Estimated by a model fitted to DFT

compound; theory; remark; ideal work of separation [J/m2]
Y2BiO2(001) (I4/mmm)/HfTe2(0001) (P-3m1) junction; ML-r²SCAN+rVV10; -; 1.69
Pd(001) on C-ended Ti3AlC(111) (antiperovskite structure); ML-r²SCAN+rVV10; this method has passed no lab check, and failed one on pairs that react; 4.54
CaCN2(01-12) (R-3m)/ErNiSb(110) (F-43m) junction; ML-r²SCAN+rVV10; -; 0.83
Pm-3n Nb3Au(100) on Pnma CaTiO3(100); ML-r²SCAN+rVV10; this method failed a lab check: work of separation; 2.27
BiGaO3(001) (Pcca)/Sr3BiN(100) (Pm-3m) junction; ML-r²SCAN+rVV10; -; 1.39
Pm-3m NdZn(110) on P63mc MgTe(11-20); ML-r²SCAN+rVV10; this method failed a lab check: work of separation; 1.03
Cr3C2(001) (Pnma)/HfGe2(010) (Cmcm) junction; ML-r²SCAN+rVV10; -; 4.03
HfRu(100) (Pm-3m)/CdTe(100) (F-43m) junction; ML-r²SCAN+rVV10; this method failed a lab check: work of separation; 2.45